Estimates for ideal, clean interfaces

## cubic aluminum(110)/cubic lithium hydride (100)
ML-estimated r²SCAN+rVV10 results
remark: this method failed a lab check: work of separation
separation work: 0.46 J/m2

## rhombohedral sodium yttrium sulfide (10-14)/tetragonal barium tritelluride (001)
ML-estimated r²SCAN+rVV10 results
separation work: 0.3 J/m2

## cubic ruthenium aluminide (100)/rhombohedral MgAl2Se4(0001)
ML-estimated r²SCAN+rVV10 results
remark: this method failed a lab check: work of separation
separation work: 1.63 J/m2

## cubic HfIr3(100)/tetragonal neodymium oxytelluride (103)
ML-estimated r²SCAN+rVV10 results
remark: this method failed a lab check: work of separation
separation work: 2.18 J/m2

## tetragonal Gd2BiO2(101)/monoclinic Ni3Sn4(20-1)
ML-estimated r²SCAN+rVV10 results
separation work: 1.61 J/m2

## cubic niobium monoxide (100)/tetragonal tantalum phosphide (101)
ML-estimated r²SCAN+rVV10 results
separation work: 3.68 J/m2

## tetragonal magnesium fluoride (100)/tetragonal Ca4Sb2O(001)
ML-estimated r²SCAN+rVV10 results
separation work: 0.69 J/m2

## cubic HoHg(110)/tetragonal hafnium oxide (001)
ML-estimated r²SCAN+rVV10 results
remark: this method failed a lab check: work of separation
separation work: 1.87 J/m2

## I4/mcm Pt3Ge(112) on Pm-3m NdHg(110)
ML-estimated r²SCAN+rVV10 results
separation work: 3.48 J/m2

## P-3m1 Sc2C(01-11) on R-3m TlErS2(0001)
ML-estimated r²SCAN+rVV10 results
remark: this method failed a lab check: work of separation
separation work: 1.01 J/m2

## tetragonal Nb5Te4(100)/cubic dititanium carbide (110)
ML-estimated r²SCAN+rVV10 results
separation work: 2.26 J/m2

## hexagonal AuSn(10-11)/cubic cesium hydride (100)
ML-estimated r²SCAN+rVV10 results
remark: this method failed a lab check: work of separation
separation work: 0.87 J/m2